ML estimates for materials that may not exist (not first-principles results)

As migration by the interstitial mechanism in SrBe2AsP in I4mm (charge: 1, path: the easiest) was studied in ML-r2SCAN on a learned potential's paths, where its diffusion energy barrier equals 0.46 eV.